Surrogate-model predictions

According to ML-r2SCAN+rVV10, trigonal Pr2O3 (01-11) covered by CoAl (110) (remark: this method failed a lab check: work of separation) has a work of separation of 1.39 J/m².